These calculated values have been blurred a little, so none is exact

silicon, F_i-H_i pair by approximate HSE06 → binding energy associated with F_i(+1) + H_i(-1) → F_i–H_i(0) 1.26 eV